crystal; functional; remark; result
a-Y0.56Si0.35Ti0.09O1.72; ML-HSE06; a learned potential made the glass; predicted gap with tail states 4.8 eV
amorphous As56Se44; ML-r2SCAN+D3; a learned potential made the glass; predicted gap without tail states 1.6 eV
a-Ge0.54Si0.1Se0.36; ML-r2SCAN+D3; a learned potential made the glass; predicted gap without tail states 1.3 eV
a-As0.22Te0.21Se0.4S0.17; ML-r2SCAN+D3; a learned potential made the glass; predicted gap without tail states 1.4 eV
amorphous Si73Sc16Ti11 oxynitride with 27% N; ML-r²SCAN; a learned potential made the glass; predicted gap with tail states 2.3 eV
a-GaMgOxNy (Ga:Mg = 90:10, O:N = 85:15); ML-HSE06; a learned potential made the glass; predicted gap with tail states 3.5 eV
amorphous Al51Si49 oxynitride with 34% N; ML-r²SCAN; a learned potential made the glass; predicted gap with tail states 3.5 eV
amorphous As94Al6 oxide; ML-r²SCAN; a learned potential made the glass; predicted gap with tail states 3.2 eV
a-Ge0.07Se0.93; ML-HSE06; a learned potential made the glass; predicted gap without tail states 2.3 eV
a-Ge0.36Si0.1Sb0.05Te0.12Se0.37; ML-HSE06; a learned potential made the glass; predicted gap without tail states 1.7 eV
amorphous Sb13As11Ge4Se72; ML-r2SCAN+D3; a learned potential made the glass; predicted gap without tail states 1.4 eV
amorphous Sb27Se33S40; ML-r2SCAN+D3; a learned potential made the glass; predicted gap without tail states 1.2 eV
amorphous As35Se65; ML-HSE06; a learned potential made the glass; predicted gap without tail states 2.2 eV
amorphous Al70Si25Sc5 oxide; ML-HSE06; a learned potential made the glass; predicted gap with tail states 5.5 eV
a-SiLaMgOxNy (Si:La:Mg = 48:27:25, O:N = 94:6); ML-r²SCAN; a learned potential made the glass; predicted gap with tail states 3.9 eV
a-Si0.63Ta0.37O2.185; ML-r²SCAN; a learned potential made the glass; predicted gap with tail states 4.1 eV
a-As0.24Sb0.28Te0.48; ML-r2SCAN+D3; a learned potential made the glass; predicted gap without tail states 1.0 eV
a-Ge0.11As0.16Te0.36S0.37; ML-r2SCAN+D3; a learned potential made the glass; predicted gap without tail states 1.4 eV
amorphous Si55Y39Mg6 oxide; ML-r²SCAN; a learned potential made the glass; predicted gap with tail states 4.7 eV
a-SiYLaOxNy (Si:Y:La = 51:40:9, O:N = 78:22); ML-HSE06; a learned potential made the glass; predicted gap with tail states 4.5 eV
a-Ge0.18Si0.15As0.1Se0.57; ML-HSE06; a learned potential made the glass; predicted gap without tail states 2.3 eV
a-Si0.1As0.24Te0.26Se0.4; ML-r2SCAN+D3; a learned potential made the glass; predicted gap without tail states 1.5 eV
a-Si0.56Ti0.29Al0.15O1.925; ML-HSE06; a learned potential made the glass; predicted gap with tail states 4.5 eV
amorphous Si83Al9Ta8 oxide; ML-HSE06; a learned potential made the glass; predicted gap with tail states 5.4 eV
a-Si0.51Al0.44Sr0.05O1.73; ML-r²SCAN; a learned potential made the glass; predicted gap with tail states 4.5 eV
a-Al0.63Ga0.32Ta0.05O1.55; ML-r²SCAN; a learned potential made the glass; predicted gap with tail states 3.8 eV
amorphous As65Ta35 oxynitride with 21% N; ML-r²SCAN; a learned potential made the glass; predicted gap with tail states 2.5 eV
a-Ga0.15Ge0.13Se0.52S0.2; ML-HSE06; a learned potential made the glass; predicted gap without tail states 2.2 eV
a-Sc0.51Al0.36La0.13O1.5; ML-HSE06; a learned potential made the glass; predicted gap with tail states 5.2 eV
a-LaTeOxNy (La:Te = 59:41, O:N = 70:30); ML-HSE06; a learned potential made the glass; predicted gap with tail states 3.1 eV
a-SiTaOxNy (Si:Ta = 71:29, O:N = 82:18); ML-HSE06; a learned potential made the glass; predicted gap with tail states 3.6 eV
a-Si0.45Ti0.29Mg0.26O1.74; ML-HSE06; a learned potential made the glass; predicted gap with tail states 4.4 eV